Properties predicted by machine learning for materials that may not exist

[ML-r²SCAN] Sc3Sn2 [I-42m]: E_form = -0.7 eV per atom
[ML-r²SCAN] La9Sc6Ga20Fe12Rh8 [R3, #146]: E_form = -0.5 eV per atom
[ML-r²SCAN] ordered Y2AgIn0.5Ga0.5 [R-3m, #166]: E_form = -0.5 eV per atom
[ML-r²SCAN] Hf2Ni3PdSn4 [P4mm, #99]: E_form = -0.3 eV per atom
[ML-r²SCAN] V2Ni2Pt [C2/m, #12]: E_form = -0.3 eV per atom
[ML-r²SCAN] LaMg14Pd [Pm]: E_form = -0.1 eV per atom
[ML-r²SCAN] NiBe7Si8As16 [I-4, #82]: E_form = -0.2 eV per atom
[ML-r²SCAN] ZrTi2Cr8C3 [I41/amd, #141]: E_form = -0.1 eV per atom